Estimated by a model fitted to DFT

Calculations on the N_C-Sn_Si associate in 4H-silicon carbide (space group P6_3mc, No. 186) with ML-estimated HSE06 yield a pair binding energy for (N_C–Sn_Si)⁺ from N_C⁺ + Sn_Si⁰ (energy cost of separating the pair) of 0.15 eV.

Calculations on the P_Hf-H_i associate in HfO2 (hafnia) (space group Pca2_1, No. 29) with ML-HSE06 (remark: shallow levels aren't counted) yield a (2-/0) defect level above the top of the valence band of 4.59 eV.